# Machine-learning estimates for known or invented materials (not simulated directly)

[ML-DFT (r2SCAN)] Li3HfP3Se7S (P2/m), temperature: 300 K: median free path (heat carriers) = 13.6 nm
[ML-r2SCAN+U] SrMo2O2(S2O7)2 (P21/c), temperature: 300 K: median free path (heat carriers) = 7.2 nm
[ML-r2SCAN+rVV10] ordered Sr0.5Ca0.5Zn0.5Hg0.5Se2 (P1), temperature: 300 K: median free path (heat carriers) = 7.5 nm
[ML-r2SCAN+U] HfSbAsO6 (P-31c), at 300 K: median free path (heat carriers) = 9.3 nm